Surrogate-model predictions

{"formula": "YOF", "sg": "R-3m", "case": "Be migration by the interstitial mechanism, rhombohedral, charge +2", "xc": "ML-predicted r2SCAN meta-GGA", "migration barrier [eV]": 0.98}
{"formula": "4H-carborundum", "sg": "P6₃mc", "case": "vacancy-assisted diffusion of substitutional O on Si sites, charge state +2", "xc": "estimated r2SCAN meta-GGA", "migration barrier [eV]": 7.35}
{"formula": "monoclinic hafnium(IV) oxide", "sg": "P2₁/c", "case": "vacancy-assisted diffusion of substitutional As on O sites, charge state +1", "xc": "ML-r2SCAN meta-GGA", "migration barrier [eV]": 2.88}
{"formula": "monoclinic zirconium(IV) oxide", "sg": "P2₁/c", "case": "interstitial Nb diffusion, charge state +4", "xc": "estimated r2SCAN meta-GGA", "migration barrier [eV]": 2.27}
{"formula": "zinc-blende gallium monoarsenide", "sg": "F-43m", "case": "interstitial Sc diffusion, charge state +1", "xc": "ML-predicted r2SCAN meta-GGA", "migration barrier [eV]": 1.4}
{"formula": "TiO2", "sg": "I41/amd", "case": "Pt migration by the interstitial mechanism, anatase, charge 0", "xc": "ML-r2SCAN meta-GGA", "migration barrier [eV]": 1.27}
{"formula": "ZnS", "sg": "F-43m", "case": "Ge migration by the interstitial mechanism, zinc-blende, charge 0", "xc": "ML-estimated r2SCAN meta-GGA", "migration barrier [eV]": 0.79}
{"formula": "wurtzite beryllium monoxide", "sg": "P6₃mc", "case": "vacancy-assisted diffusion of substitutional Y on Be sites, charge state -1", "xc": "ML-predicted r2SCAN meta-GGA", "migration barrier [eV]": 2.46}
{"formula": "zinc-blende cadmium(II) telluride", "sg": "F-43m", "case": "interstitial Bi diffusion, charge state +1", "xc": "ML-r2SCAN meta-GGA", "migration barrier [eV]": 0.82}